Estimates from a network trained on simulations:

## Ta2NiW2S8 in Cc
ML-DFT (r2SCAN) results
high-frequency dielectric constant ε_∞ (r2SCAN): 14.5